Estimates, from a fitted model

Columns: ML-estimated mean atomic volume [Å³/atom]; ML-estimated Vickers hardness [gigapascals]
Sr3Fe6H2O13, 11.88, 6.2
Na₃As₂H₁₀CBr₂O₁₁, 12.15, 1.02
OsCl4, 24.5, 1.46
Al₅Ni₁₅Co₄, 11.38, 2.83
rhombohedral Rb₂KFe₃Br₁₂ (R3̄m, #166), 33.7, 0.72
TaSn₂Rh, 19.09, 4.11
V14Cu3H20N4Cl2O12, 8.94, 5.4
KCoNa₄O₄, 15.31, 3.01
LiH₂₁P₅N₇O₁₃, 9.15, 1.13
KTe2NCl2O4, 19.84, 1.22
NbGeP, 15.77, 6.7
YSeBrO₃, 19.20, 2.41
K₂V₄Zn₄O₁₅, 14.82, 4.48
Cs2Tl0.8Rb0.2VF6, 19.40, 2.72
K9Ba9Ga3Te3As14, 32.7, 2.26
Lu₆Ge₂PdO₉, 13.88, 9.2